A fitted model's guesses for materials that may not exist

Calculations on cubic In3V4Y6Zn [F-43m, #216] with ML-r²SCAN yield a reflectance (633 nm) of 50.0 %.